Output of a DFT surrogate for materials that may not exist

Calculations on Au₃Pt₃YLaLi₄ (No. 69) with ML-r²SCAN yield a resistivity–mean free path product along the worst axis of 25 ×10⁻¹⁶ Ω m².